Machine-learning estimates, not calculations

According to ML-estimated r2SCAN+rVV10, a F-43m ScNiBi (100)/I4/mmm Sr3Ti2O7 (001) junction has a work of separation (WoS) of 1 J m⁻². At the ML-estimated r2SCAN+rVV10 level, P-421c Pd4Se(001) on Fd-3m HfW2(110) shows a work of separation (WoS) of 5.5 J m⁻². At the ML-estimated r2SCAN+rVV10 level, I4/mcm Fe2B(001) on Ia-3 In2O3(100) (remark: this method failed a lab check: work of separation) shows a work of separation (WoS) of 1.9 J m⁻². According to ML-estimated r2SCAN+rVV10, a R-3m RbHoSe2 (10-14)/Pm-3m RbCaF3 (110) junction has a work of separation (WoS) of 0.6 J m⁻². According to ML-estimated r2SCAN+rVV10, an I4/mmm WSi2 (001)/R-3m Ti5Al2C3 (0001) junction has a work of separation (WoS) of 4.7 J m⁻². According to ML-estimated r2SCAN+rVV10, a Fm-3m Co2MnSn (100)/Pnma TiB (001) junction has a work of separation (WoS) of 5.3 J m⁻². At the ML-estimated r2SCAN+rVV10 level, a Pm-3m PrHg (111)/Im-3m V (110) junction shows a work of separation (WoS) of 2.6 J m⁻². At the ML-estimated r2SCAN+rVV10 level, a P6_3/mmc InSe (0001)/R-3m BaSiF6 (11-20) junction shows a work of separation (WoS) of 0.2 J m⁻².